Estimates for ideal, clean interfaces

At the surrogate r²SCAN+rVV10 level, Fm-3m LaSe(100) on Fd-3m ZnAl2S4(100) (remark: this method failed a lab check: work of separation) shows a work of separation of 1.04 J/m². At the surrogate r²SCAN+rVV10 level, P4/mmm K2PtCl4(111) on top of Pnma BaBr2(101) shows a work of separation of 0.33 J/m². At the surrogate r²SCAN+rVV10 level, P4/mmm FePt(100) on top of R-3m Y2C(0001) shows a work of separation of 3.6 J/m². At the surrogate r²SCAN+rVV10 level, Pnma TiSi(110) on top of Fm-3m Mg2Ge(110) (remark: this method failed a lab check: work of separation) shows a work of separation of 1.62 J/m². According to surrogate r²SCAN+rVV10, CuZn(110) on RuO2(101) (rutile structure) (remark: this method has passed no lab check, and failed one on pairs that react) has a work of separation of 1.97 J/m². At the surrogate r²SCAN+rVV10 level, Pm-3m SrMg(100) on top of I-42d MgSiAs2(101) (remark: this method failed a lab check: work of separation) shows a work of separation of 1.68 J/m². According to surrogate r²SCAN+rVV10, Fm-3m Rh(100) on top of P4/mmm MnPt(001) has a work of separation of 5.08 J/m². At the surrogate r²SCAN+rVV10 level, Pm-3m Sc3InN(100) on top of P6/mmm NdGa2(10-11) shows a work of separation of 2.07 J/m². At the surrogate r²SCAN+rVV10 level, Co(0001) on MoB2(10−14) (rhombohedral MoB2 structure) (remark: this method has passed no lab check, and failed one on pairs that react) shows a work of separation of 3.96 J/m². According to surrogate r²SCAN+rVV10, P6_3/mmc Ru(10-10) on top of I4_1/amd MoB(001) has a work of separation of 5.32 J/m². According to surrogate r²SCAN+rVV10, I4/mmm SnF4(001) on top of R-3m NaYS2(10-14) has a work of separation of 0.57 J/m². According to surrogate r²SCAN+rVV10, Pm-3m HoTl(111) on top of Pm-3m NbRh3(111) has a work of separation of 3.49 J/m². According to surrogate r²SCAN+rVV10, P-4m2 AlInP2(100) [zincblende (110)] on Pn-3m Ag2O(110) has a work of separation of 2.04 J/m². At the surrogate r²SCAN+rVV10 level, the MoN(10−11)–AgMg(110) interface (remark: this method has passed no lab check, and failed one on pairs that react) shows a work of separation of 2.43 J/m². At the surrogate r²SCAN+rVV10 level, the MgB-terminated MgB2(10−14)–Co(0001) interface (remark: this method has passed no lab check, and failed one on pairs that react) shows a work of separation of 3.16 J/m². According to surrogate r²SCAN+rVV10, Fm-3m Pd(111) on top of C2/c LiTa3O8(110) (remark: this method failed a lab check: work of separation) has a work of separation of 0.67 J/m².